Estimates, from a fitted model

# ML-estimated melting point [K]; ML-estimated formation enthalpy [eV per atom]; ML-estimated volume per atom [Å³ per atom]; ML-estimated highest Γ-point phonon frequency [cm⁻¹]
Mn2Se | 1370, -0.42, 16.43, 264
FeBi2F9 | 815, -2.43, 14.26, 572
Pd3In2Te2 | 1047, -0.50, 21.0, 193
YbMnIn2 [Amm2] | 1131, -0.34, 22.7, 185
As3O5 | 592, -1.37, 15.73, 868
BaPr3Cr3As2O15 | 1941, -2.75, 13.02, 854
PCl5 | 252, -0.75, 28.0, 608
La0.99Tb0.01 | 1189, -0.03, 37.5, 124
Cd2Cu | 733, -0.01, 18.13, 172
Bi6Rh4S15 | 1146, -0.42, 21.1, 343
Mn2Pd | 1561, -0.28, 14.77, 246
Sr2GeS4 | 1500, -1.64, 25.3, 420
Mo2B5 | 2477, -0.40, 8.78, 917
MnAgAs | 1175, -0.13, 17.87, 217
La2TlBr7 | 887, -2.04, 32.6, 166
tantalum trifluoride | 1081, -2.91, 13.38, 608
Rb2ZnS2 | 1130, -1.28, 29.3, 322
Ge2S | 864, -0.24, 21.1, 325
YNbZn3Fe2 | 1258, -0.23, 16.06, 279
Lu4Ti3Nb6O27 | 1862, -3.28, 11.62, 869
Er2Si2S7 | 1470, -1.51, 22.4, 585
I4WO | 650, -0.66, 31.8, 584
Zr14CuB2H16O2F12 | 1352, -1.88, 11.15, 1420
holmium(III) selenide | 1940, -2.10, 27.1, 205
Cs1.56Rb0.44 | 319, -0.07, 106.7, 138
lithium thiocyanate | 554, -0.39, 17.72, 2142
RbCu2Cl3 | 534, -1.23, 24.9, 255
Hf11Al10 | 2052, -0.42, 18.93, 410
Y26Ga9Ru8 | 1284, -0.53, 24.4, 221
lead(IV) iodide | 518, -0.32, 44.2, 156
I3N | 306, 0.35, 36.8, 793
TaGa2 | 1503, -0.21, 17.03, 273